Surrogate-model predictions for real and hypothetical materials (not simulated directly).

- Mg16ZrTi7O32 (C2): ML-r2SCAN meta-GGA mh* 8.0 m_0
- Ca3PBr3 (Pm-3m): ML-r2SCAN+rVV10 mh* 0.59 m_0
- Rb2Sr3Li3TlAs4 (P-1): ML-r2SCAN+rVV10 mh* 1.01 m_0
- Li2Bi4Te3SeI6 (P1): ML-r2SCAN+rVV10, without spin-orbit coupling, averaged at 300 K, over all directions average hole effective mass 0.91 m_0
- Ra(O2)5 (P4/mcc): ML-r2SCAN+rVV10 mh* 3.5 m_0
- Sn(VF6)F (P1): ML-r2SCAN+rVV10 mh* 20.3 m_0
- Ag8GeS6 (P1): ML-r2SCAN+rVV10 mh* 1.65 m_0
- La4Tb2Mg3S12 (P-1): ML-r2SCAN meta-GGA mh* 1.09 m_0